{"compound": "Na2Sn2Br3Cl3", "space_group": "R3", "method": "ML-r²SCAN+rVV10 shifted to the HSE06 gap", "estimated energy difference ΔE (absorption onset minus band gap) [eV]": 0.067}